Values estimated by a neural network for possibly hypothetical materials:

With ML-DFT-r2SCAN, we obtain for Ge/Sn site exchange in tetragonal ordered Sn0.75Ge0.25 (space group P-4m2) (charge: 0) an energy to exchange two nearby atoms of -0.18 eV.